Rough figures, taken from calculations and perturbed at random.

Note on a substitutional In impurity (Ge or Si site) at the Si0.5Ge0.5-on-Si(110) interface (areal density 1.19 × 10¹⁴ cm⁻²) (remark: the alloy is an ordered stand-in): impurity energy in bulk Si0.5Ge0.5 relative to bulk silicon with approximate DFT-HSE06 is -0.31 eV.
If approximate DFT-r2SCAN is used for Ga_Ge or Ga_Si at the interface between Si and the Si0.75Ge0.25(001) substrate (areal density 1.66 × 10¹⁴ cm⁻²) (remark: the alloy is an ordered stand-in), the resulting partitioning energy (bulk Si minus bulk Si0.75Ge0.25) is about 0.02 eV.
The approximate DFT-r2SCAN prediction for the impurity energy in bulk Si0.75Ge0.25 relative to bulk silicon of Br_i at the Si0.75Ge0.25/Si(001) heterointerface (areal density 1.69 × 10¹⁴ cm⁻²) (remark: the alloy is an ordered stand-in) is -0.21 eV.
The approximate DFT-HSE06 number for the partitioning energy (bulk Ge minus bulk Si0.25Ge0.75) of O_i at the Ge/Si0.25Ge0.75(001) heterointerface (areal density 1.59 × 10¹⁴ cm⁻²) (remark: the alloy is an ordered stand-in) is 1.82 eV.
Method: approximate DFT-HSE06; property: impurity energy in bulk Si0.5Ge0.5 relative to bulk silicon; structure: a substitutional Te impurity (Ge or Si site) at the Si0.5Ge0.5-on-Si(111) interface (areal density 1.95 × 10¹⁴ cm⁻²) (remark: the alloy is an ordered stand-in); value: about 0.08 eV.
At the approximate DFT-HSE06 level, the impurity energy in bulk Si0.75Ge0.25 relative to bulk silicon for a substitutional Al impurity (Ge or Si site) at the Si0.75Ge0.25-on-Si(001) interface (areal density 1.69 × 10¹⁴ cm⁻²) (remark: the alloy is an ordered stand-in) is -0.15 eV.
The entry for an interstitial fluorine atom at the interface of In0.5Ga0.5As grown on (001)-oriented InP (areal density 1.43 × 10¹⁴ cm⁻²) records the approximate DFT-HSE06 impurity energy difference (In0.5Ga0.5As bulk minus InP bulk) as 0.0 eV.
Approximate DFT-HSE06 puts the impurity energy difference (In0.5Al0.5P bulk minus In0.5Ga0.5P bulk) for N replacing P at the interface between In0.5Al0.5P and the In0.5Ga0.5P(001) substrate (areal density 1.55 × 10¹⁴ cm⁻²) at about -0.77 eV.
Within approximate DFT-HSE06, the impurity energy difference (Al0.25Ga0.75N bulk minus GaN bulk) for Zn in place of Al or Ga at the interface of Al0.25Ga0.75N on GaN(0001) (2.85×10¹⁴ per cm²) comes to -0.01 eV.
If approximate DFT-r2SCAN is used for Sb replacing N at the interface between In0.25Ga0.75N and the GaN(0001) substrate (areal density 2.85 × 10¹⁴ cm⁻²), the resulting impurity energy difference (In0.25Ga0.75N bulk minus GaN bulk) is about -0.42 eV.
Using approximate DFT-HSE06, we find that the impurity energy difference (Al0.25Ga0.75N bulk minus GaN bulk) for Sn_Al or Sn_Ga at the Al0.25Ga0.75N/GaN(0001) interface (areal density 2.85 × 10¹⁴ cm⁻²) is about 0.2 eV.
Based on approximate DFT-HSE06, the partitioning energy (bulk Ge minus bulk Si0.25Ge0.75) for N_Ge or N_Si at the Ge/Si0.25Ge0.75(001) heterointerface (areal density 1.59 × 10¹⁴ cm⁻²) (remark: another sort of site lies lower; the alloy is an ordered stand-in) is estimated at 0.15 eV.
According to approximate DFT-r2SCAN, the partitioning energy (bulk Ge minus bulk Si0.25Ge0.75) for Zn_Ge or Zn_Si at the Ge/Si0.25Ge0.75(001) heterointerface (areal density 1.59 × 10¹⁴ cm⁻²) (remark: the alloy is an ordered stand-in) equals about -0.21 eV.
Property: impurity energy difference (Al0.25Ga0.75N bulk minus GaN bulk); system: an interstitial chlorine atom at the interface of Al0.25Ga0.75N grown on (0001)-oriented GaN (areal density 2.85 × 10¹⁴ cm⁻²) (remark: a nearly equal site gives another shift); approximate DFT-r2SCAN value: -0.1 eV.
Checked the approximate DFT-HSE06 impurity energy difference (Al0.25Ga0.75N bulk minus GaN bulk) for Te in place of N at the interface of Al0.25Ga0.75N on GaN(0001) (2.85×10¹⁴ per cm²) and got 0.25 eV.
Density functional theory with approximate DFT-HSE06 puts the E(impurity in Ge) − E(impurity in Si) for Ga in place of Ge or Si at the interface of Ge on Si(111) (1.95×10¹⁴ per cm²) at -0.6 eV.
